monolayer h-BN on Ir(111) by ML-r2SCAN+rVV10 with HSE06 band edges (remark: this method failed a lab check) => electron barrier height 3.76 eV
monolayer SnO on Ti2CCl2 by ML-r2SCAN+rVV10 with HSE06 band edges (remark: this method failed a lab check) => electron barrier height 2.63 eV
monolayer SnSe2 on Ru(10-10) by ML-r2SCAN+rVV10 with HSE06 band edges (remark: this method failed a lab check) => electron barrier height 0.38 eV
ML MoSSe (Se side down) supported on Cu3Au(111) by ML-r2SCAN+rVV10 with HSE06 band edges (remark: this method failed a lab check) => electron barrier height 0.76 eV
monolayer InSe on Ru(0001) by ML-r2SCAN+rVV10 with HSE06 band edges (remark: this method failed a lab check) => electron barrier height 0.46 eV
ML MoS2 supported on Mg(0001) by ML-r2SCAN+rVV10 with HSE06 band edges (remark: this method failed a lab check) => electron barrier height 0.39 eV
ML MoTe2 supported on TiSe2 by ML-r2SCAN+rVV10 with HSE06 band edges (remark: this method failed a lab check) => electron barrier height 1.38 eV
ML MoSSe (Se side down) supported on Al(100) by ML-r2SCAN+rVV10 with HSE06 band edges (remark: this method failed a lab check) => electron barrier height 0.85 eV
ML GaS supported on VN(100) by ML-r2SCAN+rVV10 with HSE06 band edges (remark: this method failed a lab check) => electron barrier height 0.40 eV
ML Bi2Se3 supported on Mo(111) by ML-r2SCAN+rVV10 with HSE06 band edges (remark: this method failed a lab check) => electron barrier height -0.56 eV
ML GeS supported on HfTe2 by ML-r2SCAN+rVV10 with HSE06 band edges (remark: this method failed a lab check) => electron barrier height 1.72 eV
ML Sb2Te3 supported on CoSi2(111) by ML-r2SCAN+rVV10 with HSE06 band edges (remark: this method failed a lab check) => electron barrier height -0.03 eV